amorphous Ge30Al12S58 | ML-r²SCAN (remark: a learned potential made the glass) | DC dielectric constant: 12